Estimates, from a fitted model

Each compound, then its ML-estimated Debye temperature [K]
PNiGe is 439
ZrRh<sub>2</sub> is 330
TbCe is 138
Ta4Pd3S16 is 236
Ga<sub>4</sub>HgSb<sub>4</sub>Te is 221
HfNb<sub>2</sub> is 185
V<sub>0.898</sub>Sn<sub>0.102</sub> (Im-3m, No. 229) is 404
ScGa<sub>20</sub>As<sub>2</sub> is 260
NbNiBi is 237
HfTaTi is 174
CeSi<sub>2</sub>Mo<sub>2</sub>N is 419
Ir<sub>0.23</sub>Pt<sub>0.77</sub> is 263
TiAl<sub>3</sub>H<sub>6</sub> (R32, No. 155) is 527
MnNb<sub>4</sub>Ga<sub>0.3</sub>Si<sub>2.7</sub> is 464
Mo<sub>5</sub>P<sub>2.1</sub>In<sub>0.9</sub> is 385
Re<sub>2</sub>Hg<sub>2</sub>O<sub>7</sub> is 288